Surrogate-model predictions

SiC in P6<sub>3</sub>mc, No. 186, Co–vacancy pair moving on the Si sublattice, 4H, q=-1 by ML-r2SCAN => migration barrier 3.79 eV